These calculated values have been blurred a little, so none is exact

approximate HSE predicts that Sb on Si's site next to interstitial N in diamond cubic Si (Fd-3m) has a transition level ε(1+/0) measured from the VBM of 0.93 eV.
approximate HSE gives C on O's site next to Mg on Hf's site in HfO2 (Pca21) a pairing energy (> 0 is attractive) for C(O)^3+ + Mg(Hf)^2- → (C(O)-Mg(Hf))^1+ of 2.69 eV.
approximate HSE predicts that F(i)-Mg(Ga) in wurtzite GaN (remark: Mg_Ga–F_i can rearrange into a lower defect; F_i can rearrange into a lower defect) has a pairing energy (> 0 is attractive) for neutral defects of 1.66 eV.
approximate HSE gives Al on C's site next to N on C's site in C (Fd-3m) a transition level ε(1−/2−) measured from the VBM of 5.6 eV.